* HfS2 (space group P63/mmc), Al on Hf's site: ML-HSE06 (remark: further charges may be stable) (0/−1) defect level above the top of the valence band 0.30 eV